Rough figures, taken from calculations and perturbed at random

approximate HSE06 run on diamond cubic Si (space group Fd-3m), Sn_Si-Zn_Si finished: E_bind for (Sn_Si–Zn_Si)′′ from Sn_Si^× + Zn_Si′′ (positive means attraction) = 0.08 eV
approximate HSE06 run on monoclinic Ga2O3, F_O-V_O finished: E_bind for E_F at midgap (positive means attraction) = -0.87 eV
approximate HSE06 run on 3C-SiC, Al_Si-C_Si finished: E_bind for E_F at midgap (positive means attraction) = -0.03 eV
approximate HSE06 run on MgO (magnesium oxide) (space group Fm-3m), B_Mg-Na_Mg finished: E_bind for neutral pair from neutral constituents (positive means attraction) = 6.4 eV
approximate HSE06 run on monoclinic HfO2 (space group P2_1/c), Sc_Hf-Si_Hf finished: E_bind for (Sc_Hf–Si_Hf)^× from Sc_Hf′ + Si_Hf^• (positive means attraction) = 0.43 eV
approximate HSE06 run on wurtzite AlN (space group P63mc), vacancy of N next to interstitial H (remark: the atom fills the vacancy) finished: E_bind for E_F at the VBM (positive means attraction) = -0.29 eV
approximate HSE06 run on alpha-Al2O3 (space group R-3c), C on O's site next to Si on Al's site finished: E_bind for neutral pair from neutral constituents (positive means attraction) = 5.58 eV
approximate HSE06 run on zinc-blende GaAs, Si_Ga-V_Ga (remark: v_Ga can rearrange into a lower defect) finished: E_bind for (Si_Ga–V_Ga)^× from Si_Ga^• + V_Ga′ (positive means attraction) = -0.17 eV
approximate HSE06 run on InGaZnO4 (space group P2/m), Al on Zn's site next to interstitial H, an ordered alloy finished: E_bind for neutral pair from neutral constituents (positive means attraction) = -0.8 eV
approximate HSE06 run on ZB InP, Be_In-H_i finished: E_bind for (Be_In–H_i)^× from Be_In′ + H_i^• (positive means attraction) = 1.08 eV
approximate HSE06 run on BN (space group F-43m), Mg on B's site next to S on N's site finished: E_bind for (Mg_B–S_N)^× from Mg_B′ + S_N^• (positive means attraction) = 0 eV
approximate HSE06 run on hexagonal GaN, Al_Ga-As_N finished: E_bind for (Al_Ga–As_N)^• from Al_Ga^× + As_N^• (positive means attraction) = 0.03 eV